Estimates, from a fitted model

ML-estimated elastic stiffness c_11 [GPa]:
K1.7Cu0.3PtBr6 = 22.2
PAu4 = 159
ZnHo2O4 = 227
InMn2 = 147
Zr0.06Ti0.94O1.01 = 354
LaCo4As12 = 240
TiCoNi = 247
Cs3Tl2I2Br3 = 24.3
TiP2 = 269
Dy2O7Se2 = 160
CaZn(CO3)2 = 207
ScO = 381
MgCrO2 (R-3m, rhombohedral) = 271
Sb0.1Cr1.9O3 = 349
RbNiI3 = 27.6
NbGeMo = 356
Lu2Te3 = 72
ZnInSiSbAs2 = 111
AgRh = 218
ZnRbSn3F9 = 54
K3P5O14 = 69
Cs2Ag3PtI3Br4 = 22.5
GaPSe4 = 41.7
Tb4Ti4ZnGa2Se18 = 94
Ca2.99Mg0.01Fe1.9Al0.1Si3O12 = 285
Sc2SeO2 = 220
NaHgCl2 = 30.3
FeIn2O4 = 212
LaCo4Sb12 = 183
YPSe4 = 70
Fe0.18Ni0.82 = 247
Mo3Sb5.9Te1.1 = 180